Properties predicted by machine learning for known or invented materials (not first-principles results):

BiZr on amorphous HfO2 with 2 O/nm² between them by ML-r2SCAN meta-GGA (remark: a learned potential made the glass; this method failed a lab check) → effective work function 3.68 eV